PaSn7Ge3S14 in R-3 was studied in ML-r2SCAN+rVV10, where its formation energy equals -0.6 eV/atom.